# Output of a DFT surrogate for materials that may not exist

formula & space group & system & method & remark & defect formation energy of the 0 charge state for E$_{F}$ at the valence band edge [eV] \\
\hline
SrCu2GeS4 & P3221 & Cr on Cu's site, in the growth that favours it most & ML-r²SCAN with HSE06 band edges & further charges may be stable & 1.64 \\